Estimated by a model fitted to DFT

According to ML-estimated HSE06, the +3 state of interstitial Y in germanium has a migration barrier of 1.58 eV.
According to ML-r2SCAN, migration of interstitial Zr in GaP (space group F-43m) (zinc-blende, charge +1) has a migration barrier of 1.78 eV.
At the surrogate HSE06 level, the Pd interstitial, q = +1 in polar orthorhombic HfO2 shows an energy barrier for diffusion (excluding formation) of 1.73 eV.
At the estimated r2SCAN level, the +3 state of interstitial Lu in MoS2 (bulk 2H) shows a diffusion barrier of 1.45 eV.
At the surrogate r2SCAN level, N_i in charge state +1 in monoclinic ZrO2 shows a kinetic barrier to long-range diffusion of 2.45 eV.
According to ML-r2SCAN, B-site Zr with an adjacent B vacancy in charge state 0 in BAs (zinc-blende) has a diffusion barrier of 3.9 eV.
According to ML-r2SCAN, S migration by the interstitial mechanism in GaN (space group P63mc) (wurtzite, charge +2) has a kinetic barrier to long-range diffusion of 1.3 eV.
According to estimated HSE06, vacancy-assisted Ta on Si sites (with V_Si) in the +1 charge state in Si (diamond-cubic) has a kinetic barrier to long-range diffusion of 2.03 eV.
At the surrogate r2SCAN level, the Te_O–V_O complex, q = +2 in wurtzite BeO shows a diffusion barrier of 3.68 eV.
According to ML-estimated HSE06, N on interstitial sites in charge state -3 in rock-salt MgO has a migration barrier of 1.95 eV.
According to ML-predicted r2SCAN, Cl_Si + V_Si complex in charge state -1 in 4H-SiC has a diffusion barrier of 4.78 eV.
According to ML-predicted r2SCAN, Se_O with a neighbouring V_O [+2] in Al2O3 (θ-phase) has a migration barrier of 2.6 eV.